## SrBaO2 [P3121]
ML-r2SCAN results
electronic permittivity by r2SCAN: 3.51

## amorphous Ti0.8Ta0.2O2.1 deposited on ML WS2
ML-r2SCAN with hybrid band edges results
remark: a learned potential made the glass; this method failed a lab check
electron barrier: 0.12 eV

## cesium dihydrogen phosphate [Pmmm], temp. 300 K
ML-r2SCAN results
isotopically pure lattice thermal conductivity: 1.00 W/(m K)

## amorphous Si0.81Li0.19O1.715
ML-r2SCAN with HSE06's shift results
remark: a learned potential made the glass; this method failed a lab check
predicted Tauc gap: 7.26 eV

## Fm-3m KCl(110) on Ibam Ba2ZnAs2(010)
ML-r2SCAN+rVV10 with HSE06 band edges results
valence offset (film less substrate): -4.62 eV

## amorphous Si0.43Al0.3B0.17P0.1O1.815
ML-r2SCAN+rVV10 results
remark: a learned potential made the glass
density: 2.30 g/cm³

## amorphous Ga62In25W13 oxide
ML-r2SCAN+rVV10 results
remark: a learned potential made the glass
density: 5.92 g/cm³

## sodium oxalate [P-1]
ML-HSE06 results
predicted band gap: 5.22 eV